Surrogate-model predictions for materials that may not exist

Compound; Space group; Functional; Result
Mg2Au3Ga2; C2/m; ML-r2SCAN; ρ0 × λ 13.9 ×10⁻¹⁶ Ω m²
BaAg2GeSeS3; P1; ML-r2SCAN+rVV10; vibrational free energy F_vib at T = 1000 K -454 meV/atom
CaGa2TiO6; Pnn2; ML-r2SCAN shifted to the HSE06 gap; direct absorption onset at α = 10 μm⁻¹ 5.31 eV
Mg10Ni3O16; C2/m; ML-r2SCAN+U; logarithmic volume derivative of the magnetic moment 0.58